Surrogate-model predictions

We ran ML-HSE06 hybrid DFT on the Cr–H complex (Cr_i–H_i) in cubic diamond (C) (remark: shallow levels aren't counted) and found that its transition level above valence band (+2/+1) is 0.32 eV. We ran estimated HSE06 hybrid DFT on a vacancy of Hf next to a vacancy of Hf in monoclinic HfO2 (space group P21/c) and found that its binding energy (positive if they attract) (between neutral defects) is 1.13 eV. When the Al–Cl complex (AlSi–ClC) in 3C-SiC (space group F-43m, no. 216) is calculated with surrogate HSE06 hybrid DFT, the binding energy (positive if they attract) (Al_Si(-1) + Cl_C(+1) → Al_Si–Cl_C(0)) is 1.37 eV. We ran ML-predicted HSE06 hybrid DFT on the Ga–Ga complex (Ga_i–Ga_i) in β-Ga2O3 and found that its binding energy (positive if they attract) (Ga_i(+3) + Ga_i(+3) → Ga_i–Ga_i(+6)) is -2.08 eV. When N interstitial migration in zincblende ZnS (q=-3) is calculated with ML-predicted HSE06 hybrid DFT, the migration barrier is 1.75 eV. When the B–Si complex (BAl–SiAl) in corundum (Al2O3) is calculated with ML-estimated HSE06 hybrid DFT, the binding energy (positive if they attract) (Fermi level at the valence band's top) is -0.33 eV. When Sb interstitial migration in α-quartz SiO2 (q=0) is calculated with ML-r2SCAN meta-GGA, the migration barrier is 0.7 eV. When a pair made of a K dopant on a Ca site and interstitial vanadium in cubic CaF2 is calculated with ML-estimated HSE06 hybrid DFT, the binding energy (positive if they attract) (between neutral defects) is 6.89 eV. When Ge on Si's site next to Y on Si's site in β-Si3N4 (space group P63/m) is calculated with surrogate HSE06 hybrid DFT, the binding energy (positive if they attract) (Ge_Si(0) + Y_Si(-1) → Ge_Si–Y_Si(-1)) is -0.05 eV. When interstitial Na next to interstitial Na in wurtzite AlN (space group P63mc) is calculated with ML-estimated HSE06 hybrid DFT, the binding energy (positive if they attract) (between neutral defects) is 1.43 eV. We ran estimated HSE06 hybrid DFT on the Be–Sr complex (BeGa–SrGa) in wurtzite GaN (space group P6_3mc, no. 186) and found that its binding energy (positive if they attract) (Be_Ga(0) + Sr_Ga(0) → Be_Ga–Sr_Ga(0)) is 1.27 eV. When Ge interstitial migration in zircon-type ZrSiO4 (q=+4) is calculated with ML-r2SCAN meta-GGA, the migration barrier is 1.08 eV. When the As–Li complex (As_Si–Li_i) in diamond cubic Si is calculated with estimated HSE06 hybrid DFT, the binding energy (positive if they attract) (As_Si(+1) + Li_i(+1) + 2 e⁻ → As_Si–Li_i(0)) is 0.04 eV. When Mo on In's site next to interstitial Fe in bixbyite In2O3 (space group Ia-3) is calculated with ML-predicted HSE06 hybrid DFT (remark: shallow levels aren't counted), the transition level below conduction band (+4/+3) is 1.58 eV. We ran ML-predicted HSE06 hybrid DFT on the Sc–F complex (Sc_Sn–F_i) in α-SnO and found that its binding energy (positive if they attract) (between neutral defects) is 1.17 eV. When the Sn–Ti complex (SnGa–TiGa) in zincblende GaAs is calculated with ML-estimated HSE06 hybrid DFT, the binding energy (positive if they attract) (between neutral defects) is 0.01 eV.